Values estimated by a neural network for possibly hypothetical materials (not first-principles results)

[ML-DFT-r2SCAN] orthorhombic Ga4S7Tb (space group Pmc21) (remark: 4f levels left out): predicted minimum direct band gap = 1.20 eV
[ML-DFT-r2SCAN] triclinic As3CuF5S12Sn3 (space group P-1): predicted minimum direct band gap = 1.01 eV
[ML-DFT-r2SCAN] rhombohedral BiLaO3 (space group R3c): predicted minimum direct band gap = 3.73 eV
[ML-HSEsol] Ba2TiS4 (space group Pnma): predicted minimum direct band gap = 3.04 eV